Estimated by a model fitted to DFT

We ran ML-estimated HSE on the complex formed by Sn incorporated on the Si sublattice and interstitial vanadium in quartz (silicon(IV) oxide) (space group P3221) and found that its E_b (Sn_Si⁰ + vanadium_i⁰ -> (Sn_Si-vanadium_i)⁰, isolated defects minus complex) is 1.91 eV.